Ca2 Ni1 Rh3 Sb4 (P$\bar{4}$m2); ML-r2SCAN meta-GGA; plasma frequency 4.08 eV
a-SiO$_2$/a-HfO$_2$ interface with Lu–Mo oxide interlayer (cation ratio 75:25); ML-r2SCAN meta-GGA (remark: a learned potential made the glass; this method failed a lab check; the HfO2 is largely crystalline); threshold shift -0.153 V